# Approximate values from a learned model (not first-principles results)

Task: estimate the ML-r2SCAN result for PdCu intermetallic (R-3m).
Answer: states at Fermi level with spin-orbit coupling 0.462 per eV per atom